compound, symmetry, theory, reflectance (λ = 650 nm) [%]
orthorhombic BaAu2SbGe, #38, ML-r²SCAN, 48.4
tetragonal La2InGa2, #127, ML-r²SCAN, 57.3
monoclinic Cu3Ge2Si2, #12, ML-r²SCAN, 61.6
cubic LaYAgZn, #216, ML-r²SCAN, 52.9
SrMgAu2Al2, P-3m1, ML-r²SCAN, 59.4
simple cubic Po, -, ML-r²SCAN, 92.6
rhombohedral Y8Si3OMo4, #166, ML-r²SCAN, 51.7
hexagonal La2ZnGa4Te3Pd6, #194, ML-r²SCAN, 48.8
monoclinic La2ScAu6, #12, ML-r²SCAN, 53.6
tetragonal CaRhPt2, #123, ML-r²SCAN, 72.9
rhombohedral Ti2Co3Si2, #160, ML-r²SCAN, 50.1
tetragonal Ca5Y5Ga10Rh4, #123, ML-r²SCAN, 57.1